Values estimated by a neural network (not calculations).

Compound	Symmetry	Case	Functional	Remark	Result
cubic RuHfK₂O₆	Fm3̄m, No. 225	-	ML-r2SCAN+rVV10, from the Fermi surface	-	average plasma frequency ω_p 2.31 eV
orthorhombic VO₂F₃	Cmcm, No. 63	at T = 300 K	ML-r2SCAN+U	-	isotopically pure κ_ph 2.52 W/m-K
In0.125Ga0.875Sb/In0.4375Al0.5625As0.875Sb0.125 on GaSb(001)	-	-	ML-HSE06 + SOC	this method failed a lab check	conduction band discontinuity ΔE_c (positive if higher in the second layer) -0.16 eV
tetragonal BiAu₇Sr₂	P4̄m2, No. 115	-	ML-r2SCAN meta-GGA	-	shear modulus G 12.4 GPa
Na4AgAuAs2	C2/m	-	ML-HSE06 hybrid DFT	-	predicted E_gap 0.93 eV
monoclinic InNi₂Se₂S	Cc, No. 9	-	ML-r2SCAN meta-GGA	-	predicted E_gap 0.00 eV
monoclinic Ga₂BaSb₂	C2, No. 5	at T = 300 K	ML-r2SCAN meta-GGA	-	isotopically pure κ_ph 1.81 W/m-K
Tl3Cr2I9	R-3c	-	ML-HSE06 hybrid DFT	-	predicted E_gap 0.79 eV
triclinic Ga₂ZnTeSe₃	P1, No. 1	Ga_Zn defect	ML-r2SCAN+rVV10 with HSE06 band edges	further charges may be stable	ε(0/+1) − E_v 2.01 eV
trigonal Al₂N₂HI	P3̄m1, No. 164	-	ML-HSE06+D3	-	predicted E_gap 2.35 eV
crystalline Ti₃BiN₄ on an a-Al₂O₃ substrate, interfacial oxygen 7 nm⁻²	-	-	ML-r2SCAN meta-GGA	a learned potential made the glass; this method failed a lab check	effective metal work function 5.52 eV
monoclinic Ca₈AsN₄	C2/m, No. 12	-	ML-r2SCAN+rVV10	-	ΔH_f -1.00 eV per atom
BaₓSr₁₋ₓHfO₃ (x = 0.5)/KNbO₃ interface on a (001) PbSnO₃ substrate	-	-	an ML model of a dielectric-dependent hybrid + SOC	this method failed a lab check	valence band discontinuity ΔE_v (positive if higher in the first layer) -0.60 eV
Ga2InPO3	Cm	-	ML-r2SCAN+rVV10	-	ΔH_f -1.54 eV per atom
Ge7H8CdN4O5S	P21	-	ML-r2SCAN+rVV10	-	electron effective mass 0.62 m₀
trigonal In₃Ba₂(011̄1) surface	P3̄m1, No. 164	-	an ML model of the study of adsorption in HSE06+D4 (starting from r2SCAN's structures)	-	HSE06-D4 adsorption energy of OH -1.60 eV
tetragonal InSr₂BaO₄F	I4/mcm, No. 140	V_Sr defect, under the most favorable growth conditions for the defect	ML-r2SCAN with HSE06 band edges	further charges may be stable	defect formation energy with E_F halfway between the VBM and CBM 0.68 eV
hexagonal Al₇C₃N₃(303̄1) surface	P6₃mc, No. 186	-	ML-GGA-PBEsol	-	surface formation energy 1.72 J/m2
PaTiTc2	Fm-3m	(311) surface	ML-r2SCAN meta-GGA	-	surface formation energy 1.68 J/m2
tetragonal In₃Fe	P4₂/mnm, No. 136	interchange of one In atom and one Fe atom, charge: 0	ML-r2SCAN meta-GGA	-	site-exchange energy for two neighboring atoms 2.32 eV
CaPt2Al3	C2/m	-	ML-r2SCAN meta-GGA	without LO-TO splitting	highest optical phonon frequency at Γ 362 1/cm
TiTeS bilayer	-	-	ML-r2SCAN+rVV10	this method failed a lab check	work of adhesion (W_ad) 0.319 J/m2
triclinic Sb₅TeZn₄	P1̄, No. 2	-	ML-r2SCAN meta-GGA	-	shear modulus G 21.6 GPa
triclinic Mo₃O₁₆P₃	P1̄, No. 2	-	ML-r2SCAN+U	-	predicted E_gap 1.22 eV